Estimates, from a fitted model

Columns: ML-estimated tensile modulus [GPa]; ML-estimated atomic volume [Å³]
Fe2.1Ge1.9N0.95: 183 12.47
Ti0.95In0.05: 121 17.69
AsClMg3: 64 21.5
Li2S4Sc2Se2Zr: 76 20.6
Co12K2Mg2Sb11: 107 18.69
Nb0.4Pd0.6: 214 15.60
Na4HoCu2TeAs3: 57 22.3
C4HfTaWZr (Fm-3m, no. 225): 464 11.54
HfMo4C5: 445 10.77
OV2: 266 10.82
ordered TiSn0.5Si0.5: 164 17.47
Ti0.285Ni0.095Zr0.53V0.09C (Fm-3m, no. 225): 381 11.47
Nd2O7V2: 203 12.04
Er2In3Pd4: 95 19.31
Ti0.92Ta0.08C0.98: 467 10.58
Hf5Pb3: 106 22.6